Rough figures, taken from calculations and perturbed at random

| Crystal | System | Method | Stabilization energy of the pair in B_Si(-1) + N_Si(0) → B_Si–N_Si(-1) [eV] |
|---|---|---|---|
| silicon | N in place of one Si atom beside B on the Si site | approximate HSE06 | -0.39 |